Values estimated by a neural network for known or invented materials (not first-principles results).

CaHgW2O8 (P-1)
functional: ML-HSE06 hybrid DFT
predicted fundamental gap including spin–orbit effects: 3.92 eV